Surrogate-model predictions

{"compound": "wurtzite GaN", "system": "complex of interstitial gallium and a Li_i interstitial", "method": "estimated HSE06", "binding energy (positive if they attract) (between neutral defects) [eV]": 0.39}
{"compound": "zinc-blende GaAs", "system": "Te on As's site next to Y on Ga's site", "method": "ML-predicted HSE06", "stabilization energy of the pair in Te_As(+1) + Y_Ga(0) → Te_As–Y_Ga(+1) [eV]": 0.05}